Rough figures, taken from calculations and perturbed at random

crystal, case, method, (0/-) CTL above the VBM [eV]
m-HfO2, W incorporated on the Hf sublattice next to an O vacancy defect (W_Hf–v_O), approximate HSE, 4.91